# Approximate values from a learned model for real and hypothetical materials (not calculations)

SrPd3In2 (P6/mmm)
functional: ML-DFT-r2SCAN
interband ε2 (3 eV): 6.49

CaAgBiTe3 (P21/m)
functional: ML-r2SCAN+rVV10
distance to the next conduction band: 0.22 eV

LaYLu2 (P21/m)
functional: ML-DFT-r2SCAN
lowest plasma frequency: 1.87 eV

ZrInGe (F-43m)
functional: ML-DFT-r2SCAN
size of hydrostatic d: 0.17 pC/N

Nb4CoRh5 (P-1)
functional: ML-DFT-r2SCAN
lead of parallel spins over the best other order: -9 meV per magnetic atom

SrBi3CuS6 (Pmc21)
functional: ML-r2SCAN shifted to the HSE06 gap
refractive index at 589 nm (along c): 3.52

TmBe3 (Pnma)
functional: ML-DFT-r2SCAN
lowest plasmon: 16.0 eV

Nb4CrGeMo3As3 (P4/nmm)
functional: ML-DFT-r2SCAN
Debye temperature: 422 K